{"formula": "a-SiO2/(B,Tl)O_x/a-HfO2 (B:Tl = 75:25 in the interlayer)", "xc": "ML-DFT-r2SCAN", "remark": "a learned potential made the glass; this method failed a lab check; the HfO2 is largely crystalline", "change in threshold voltage [V]": -0.649}
{"formula": "junction between Ga0.75In0.25P and In0.0625Al0.3125Ga0.625P, (110) orientation, at the in-plane lattice constant of GaAs0.875P0.125", "xc": "ML-HSE06 + spin-orbit coupling", "remark": "this method failed a lab check", "barrier height for electrons going from In0.25Ga0.75P to In0.0625Al0.3125Ga0.625P [eV]": -0.08}
{"formula": "trigonal mercuric selenide", "sg": "P3221", "xc": "ML-r²SCAN+rVV10", "average lattice thermal conductivity κ_L at 300 K without isotope scattering (Boltzmann transport equation, r2SCAN) [W/(m·K)]": 0.73}
{"formula": "YNi on CdTe(110)", "xc": "ML-r²SCAN with HSE06 band edges", "remark": "this method failed a lab check", "E_c − E_F at the interface [eV]": -0.12}
{"formula": "C2/m Sr2Ru3O10(100) on F-43m GaN(110)", "xc": "ML-r²SCAN+rVV10 with HSE06 band edges", "remark": "this method failed a lab check", "E_c − E_F at the interface [eV]": 1.90}
{"formula": "I-43d Bi4Ge3O12(110) on F-43m AlSb(110)", "xc": "ML-r²SCAN+rVV10 with HSE06 band edges", "barrier height for holes going from Bi4Ge3O12 to AlSb [eV]": -2.47}
{"formula": "TaTi3Mn8Ga4", "sg": "P4/mmm", "xc": "ML-DFT-r2SCAN", "E_f [eV per atom]": -0.25}
{"formula": "tetragonal BaMgO6Ti2 (100) surface", "sg": "I4mm", "xc": "ML-DFT-r2SCAN", "γ_surf [J/m^2]": 1.04}
{"formula": "P-3m1 Ta2C(01-11)/Imm2 Cu2GeTe3(010) junction, fit 3", "xc": "ML-r²SCAN+rVV10", "remark": "this method failed a lab check", "work of separation [J/m^2]": 1.70}
{"formula": "NaMn2TaS4", "sg": "P-42m", "case": "(221) surface, from the bulk band edges", "xc": "ML-DFT-HSE06", "ionization energy [eV]": 5.01}
{"formula": "Cr(110) on top of cuprite-type Cu2O(111)", "xc": "ML-r²SCAN+rVV10 with HSE06 band edges", "E_c − E_F at the interface [eV]": 0.83}
{"formula": "cubic O7Sb2Zr", "sg": "Pa-3", "xc": "ML-DFT-HSE06", "ion-clamped dielectric constant": 3.46}
{"formula": "melt-quenched amorphous Co-Zr-Ta (20 at.% Zr and 5 at.% Ta, balance Co)", "xc": "ML-DFT-r2SCAN", "remark": "a learned potential made the glass", "formation energy per atom [eV per atom]": -0.03}
{"formula": "amorphous B67La33 oxynitride with 18% N", "xc": "ML-r²SCAN with HSE06's shift", "remark": "a learned potential made the glass; this method failed a lab check", "estimated E_g (Tauc) [eV]": 4.96}
{"formula": "rhombohedral PbSeTeY", "sg": "R3m", "xc": "ML-HSE06+D3", "remark": "without LO-TO splitting", "highest-frequency Γ mode without LO–TO splitting [cm^-1]": 164}
{"formula": "Cd4CS", "sg": "P2/m", "case": "C and S on each other's sites, charge: 0", "xc": "ML-DFT-r2SCAN", "total energy change on exchanging the positions of two nearby atoms [eV]": 3.49}